Machine-learning estimates for materials that may not exist (not simulated directly).

ML-r2SCAN gives a (103)-oriented Ni₂CrO₅ surface (I4₁/amd) an ionization potential (IP) of 6.30 eV.

ML-r2SCAN gives the (011) surface of Cs12Zn3SeI3O17 (P1) an ionization potential (IP) of 2.91 eV.

ML-r2SCAN+rVV10 predicts that a (100)-oriented In₂Ge₂O₇ surface (P2₁/c) has an ionization potential (IP) of 8.16 eV.

ML-r2SCAN+D4 gives a (011)-oriented LiBiBr₄ surface (P2/c) an ionization potential (IP) of 7.14 eV.

ML-r2SCAN+U predicts that the (101) surface of CaCr3O8 (C2/m) has an ionization potential (IP) of 6.76 eV.

ML-r2SCAN+rVV10 predicts that a (110)-oriented LaO₂ surface (I4/mmm) has an ionization potential (IP) of 4.22 eV.

ML-r2SCAN+rVV10 gives a (120)-oriented PbPoO₃ surface (Pna2₁) an ionization potential (IP) of 5.17 eV.

ML-r2SCAN+rVV10 predicts that a (101)-oriented RbBiSe₂ surface (P4₁2₁2) has an ionization potential (IP) of 4.55 eV.

ML-r2SCAN gives a (101̄)-oriented Mg₅CaO₆ surface (C2/m) an ionization potential (IP) of 4.87 eV.

ML-r2SCAN+rVV10 predicts that the (10-10) surface of SrAg2PbS4 (P3221) has an ionization potential (IP) of 5.21 eV.

ML-r2SCAN+rVV10 predicts that a (010)-oriented Mn₂CdSnS₄ surface (Pmn2₁) has an ionization potential (IP) of 5.50 eV.

ML-r2SCAN gives the (100) surface of SrSnV2WO11 (Pc) an ionization potential (IP) of 8.13 eV.

ML-r2SCAN+rVV10 predicts that a (11̄0)-oriented Cs₂TlSb₇ surface (P1̄) has an ionization potential (IP) of 3.74 eV.

ML-r2SCAN+rVV10 gives a (112̄0)-oriented YScAlInS₄ surface (P6₃mc) an ionization potential (IP) of 4.68 eV.

ML-r2SCAN gives the (11-20) surface of IrSiS (R3m) an ionization potential (IP) of 5.36 eV.

ML-r2SCAN+rVV10 predicts that a (111)-oriented Sb₄Te₆ surface (Fd3̄m) has an ionization potential (IP) of 4.84 eV.